Q: What is the ML-estimated band gap of ScAg(SbSe<sub>3</sub>)<sub>2</sub> (P-31c)?
A: 1.38 electron-volts.